{"formula": "Ba3P5", "sg": "Cmcm", "case": "(111) surface", "xc": "ML-RPBE", "adsorption energy of O by RPBE [eV]": -0.9}
{"formula": "Ti2SiAs3", "sg": "P-4m2", "case": "(100) surface", "xc": "ML-DFT (r2SCAN)", "adsorption energy of OH by r2SCAN [eV]": -1.6}